Ba2Mg4Be3Zn9Te18 in Pm / ML-r²SCAN+rVV10 / widest phonon gap 126 cm-1
NaScSe2 in No. 166 / ML-r²SCAN / widest phonon gap 2 cm-1
Ca4Ge3SeS11 in No. 2 / ML-r²SCAN+rVV10 / widest phonon gap 35 cm-1
MnLu2O8 in No. 147 / ML-r²SCAN+U+rVV10 / widest phonon gap 381 cm-1
CeCrGe3 in P63/mmc / ML-r²SCAN / widest phonon gap 4 cm-1
Ca5Au2Sb6 in No. 55 / ML-r²SCAN+rVV10 / widest phonon gap 5 cm-1
CoIn2MoO6 in No. 146 / ML-r²SCAN+U / widest phonon gap 30 cm-1
Ba2Al2Cu2TeH8O13 in P1 / ML-r²SCAN / widest phonon gap 2029 cm-1
Mn21S8 in I4/m / ML-r²SCAN / widest phonon gap 17 cm-1
BaCu2SnSe4 in No. 40 / ML-r²SCAN / widest phonon gap 15 cm-1
Rh3GaSnSe2 in No. 166 / ML-r²SCAN / widest phonon gap 11 cm-1
Hf3GaC2 in No. 194 / ML-r²SCAN / widest phonon gap 231 cm-1